formula, method, remark, static dielectric constant
amorphous Y49Si44Al7 oxide, ML-r²SCAN, a learned potential made the glass, 11.0
amorphous 43.4Na₂O–33.6Sc₂O₃–23HfO₂ (mol%), ML-r²SCAN, a learned potential made the glass, 13.8
a-N₅₁Al₄₅O₄ (mass density 2.909 g cm⁻³), ML-r²SCAN, a learned potential made the glass, 8.6
a-Al₀.₈₄Si₀.₁₆O₀.₆₃₂N₀.₆₃₂, ML-r²SCAN, a learned potential made the glass, 9.3
amorphous Sr43Ta30Lu27 oxide, ML-r²SCAN, a learned potential made the glass, 14.3
amorphous 78SiO₂–11Al₂O₃–11B₂O₃ (mol%), ML-r²SCAN, a learned potential made the glass, 4.13
amorphous 56.1HfO₂–24.3TiO₂–13.8SiO₂–5.8B₂O₃ (mol%), ML-r²SCAN, a learned potential made the glass, 15.9
amorphous 94.2ZnO–5.8In₂O₃ (mol%), ML-r²SCAN, a learned potential made the glass, 12.6
amorphous 29.9Al₂O₃–19.4Bi₂O₃–28.4TeO₂–22.4GeO₂ (mol%), ML-r²SCAN, a learned potential made the glass, 13.9
amorphous 76.9ZnO–9.9Lu₂O₃–13.2ZrO₂ (mol%), ML-r²SCAN, a learned potential made the glass, 15.0
amorphous As38Sb29Si4Se29, ML-r²SCAN, a learned potential made the glass, 22.3
amorphous 67HfO₂–25SnO₂–8ZrO₂ (mol%), ML-r²SCAN, a learned potential made the glass, 18.0